These calculated values have been blurred a little, so none is exact

1. 4H-SiC, Ga–B complex (GaSi–BC): approximate HSE06 (−/2−) CTL below the CBM 1.06 eV
2. monoclinic HfO₂ (P2₁/c, #14), Ta–S complex (TaHf–SO): approximate HSE06 (remark: a level of S_O–Ta_Hf may be missing) (3+/+) CTL below the CBM 3.68 eV